Machine-learning estimates, not calculations

When the Sn_Si-Ti_Si pair in 4H-SiC is calculated with ML-predicted HSE06, the pair binding energy for a Fermi level at mid-gap is -0.01 eV.
We ran ML-predicted HSE06 on carbon at an oxygen site next to tantalum at an aluminum site in sapphire (Al2O3) and found that its binding energy associated with C_O(-2) + Ta_Al(-2) → C_O–Ta_Al(-4) is -0.19 eV.
When Sn on the Hf sublattice paired with the P-on-Hf substitution at nearest-neighbour distance in monoclinic HfO2 is calculated with ML-predicted HSE06, the complex binding energy, P_Hf(-1) + Sn_Hf(0) → P_Hf–Sn_Hf(-1) is 0.27 eV.